{"compound": "HfSe3 homobilayer", "method": "ML-r²SCAN+rVV10", "remark": "this method failed a lab check", "work of separation [J/m²]": 0.34}
{"compound": "bilayer FeO(OH)", "method": "ML-r²SCAN+rVV10", "remark": "this method failed a lab check", "work of separation [J/m²]": 0.91}
{"compound": "Ti5P2S4 homobilayer", "method": "ML-r²SCAN+rVV10", "remark": "this method failed a lab check", "work of separation [J/m²]": 0.40}
{"compound": "YTe2S homobilayer", "method": "ML-r²SCAN+rVV10", "remark": "this method failed a lab check", "work of separation [J/m²]": 0.39}
{"compound": "TaPt2Te3 homobilayer", "method": "ML-r²SCAN+rVV10", "remark": "this method failed a lab check", "work of separation [J/m²]": 0.38}
{"compound": "TaTe4Se homobilayer", "method": "ML-r²SCAN+rVV10", "remark": "this method failed a lab check", "work of separation [J/m²]": 0.34}
{"compound": "bilayer MnIrPt4", "method": "ML-r²SCAN+rVV10", "remark": "this method failed a lab check", "work of separation [J/m²]": 0.45}
{"compound": "Th2PdTe6 homobilayer", "method": "ML-r²SCAN+rVV10", "remark": "this method failed a lab check", "work of separation [J/m²]": 0.37}
{"compound": "Li2IF(H2O) homobilayer", "method": "ML-r²SCAN+rVV10", "remark": "this method failed a lab check", "work of separation [J/m²]": 0.41}
{"compound": "Sb2Se3 homobilayer", "method": "ML-r²SCAN+rVV10", "remark": "this method failed a lab check", "work of separation [J/m²]": 0.30}
{"compound": "V2Se5 homobilayer", "method": "ML-r²SCAN+rVV10", "remark": "this method failed a lab check", "work of separation [J/m²]": 0.34}
{"compound": "bilayer BaNb2F12", "method": "ML-r²SCAN+rVV10", "remark": "this method failed a lab check", "work of separation [J/m²]": 0.29}
{"compound": "bilayer Bi", "method": "ML-r²SCAN+rVV10", "remark": "this method failed a lab check", "work of separation [J/m²]": 0.37}
{"compound": "bilayer SrC4H2O4(H2O)2", "method": "ML-r²SCAN+rVV10", "remark": "this method failed a lab check", "work of separation [J/m²]": 0.46}
{"compound": "bilayer Pb2Bi2S5", "method": "ML-r²SCAN+rVV10", "remark": "this method failed a lab check", "work of separation [J/m²]": 0.29}
{"compound": "ThNBr homobilayer", "method": "ML-r²SCAN+rVV10", "remark": "this method failed a lab check", "work of separation [J/m²]": 0.37}
{"compound": "TaRhTe4 homobilayer", "method": "ML-r²SCAN+rVV10", "remark": "this method failed a lab check", "work of separation [J/m²]": 0.36}
{"compound": "MnI4O12 homobilayer", "method": "ML-r²SCAN+rVV10", "remark": "this method failed a lab check", "work of separation [J/m²]": 0.73}
{"compound": "TiTe2Br2 homobilayer", "method": "ML-r²SCAN+rVV10", "remark": "this method failed a lab check", "work of separation [J/m²]": 0.24}
{"compound": "ScAgP2Se6 homobilayer", "method": "ML-r²SCAN+rVV10", "remark": "this method failed a lab check", "work of separation [J/m²]": 0.25}
{"compound": "TiBr2 homobilayer", "method": "ML-r²SCAN+rVV10", "remark": "this method failed a lab check", "work of separation [J/m²]": 0.20}
{"compound": "Sb3Br8 homobilayer", "method": "ML-r²SCAN+rVV10", "remark": "this method failed a lab check", "work of separation [J/m²]": 0.21}
{"compound": "bilayer NbO2I", "method": "ML-r²SCAN+rVV10", "remark": "this method failed a lab check", "work of separation [J/m²]": 0.27}
{"compound": "bilayer MoNCl3", "method": "ML-r²SCAN+rVV10", "remark": "this method failed a lab check", "work of separation [J/m²]": 0.16}